Properties predicted by machine learning for possibly hypothetical materials (not calculations):

According to ML-DFT-r2SCAN, V₃NiPt₄ in P4/mmm, tetragonal has a plasma frequency of 3.8 eV. According to ML-DFT-r2SCAN, Eu₄In₄Cu₃Sn₁₂Au in Cmcm, orthorhombic has a plasma frequency of 2.6 eV.